Machine-learning estimates, not calculations

compound, symmetry, system, theory, remark, result
β-gallium(III) oxide, #12, "diffusion of interstitial cadmium, 2+ charge state", estimated DFT-HSE06, -, migration barrier 0.53 eV
β-silicon nitride, #176, pair made of zirconium on the silicon site and magnesium on the silicon site, estimated DFT-HSE06, -, binding energy (positive if they attract) (between neutral defects) 0.55 eV
zircon-type hafnium silicate, -, pair made of nitrogen on the oxygen site and carbon on the silicon site, surrogate DFT-HSE06, shallow levels aren't counted, transition level above valence band (+4/+3) 1.14 eV
AlN (aluminum nitride), -, aluminum divacancy, ML-predicted DFT-HSE06, -, binding energy (positive if they attract) (v_Al(-3) + v_Al(-3) → v_Al–v_Al(-6)) -2.89 eV
GaSb (gallium antimonide), -, pair made of zinc on the gallium site and molybdenum on the gallium site, ML-DFT-HSE06, -, binding energy (positive if they attract) (Fermi level at the conduction band's bottom) -0.09 eV
monoclinic hafnia, #14, pair made of a hafnium-site vacancy and barium on the hafnium site, ML-predicted DFT-HSE06, -, binding energy (positive if they attract) (Ba_Hf(-2) + v_Hf(-4) → Ba_Hf–v_Hf(-6)) -0.52 eV
molybdenite (molybdenum disulphide), #194, pair made of zirconium on the molybdenum site and selenium on the sulfur site, surrogate DFT-HSE06, -, binding energy (positive if they attract) (Fermi level at the valence band's top) -0.06 eV
monoclinic zirconium dioxide, #14, "V_{Zr}-mediated Zn_{Zr} diffusion, 6- charge state", surrogate DFT-HSE06, -, migration barrier 2.18 eV
garnet YAG, #230, "diffusion of interstitial carbon, 4+ charge state", surrogate DFT-r2SCAN, -, migration barrier 1.43 eV
wurtzite beryllium oxide, #186, pair made of interstitial hydrogen and bromine on the oxygen site, ML-predicted DFT-HSE06, -, binding energy (positive if they attract) (Br_O(-1) + H_i(-1) → Br_O–H_i(-2)) -0.18 eV
C (carbon), #227, pair made of interstitial fluorine and a substitutional sulfur impurity, estimated DFT-HSE06, -, binding energy (positive if they attract) (S_C(+1) + F_i(-1) → S_C–F_i(0)) 1.83 eV
Si (silicon), -, pair made of interstitial copper and a substitutional platinum impurity, surrogate DFT-HSE06, -, binding energy (positive if they attract) (Fermi level at mid-gap) 0.58 eV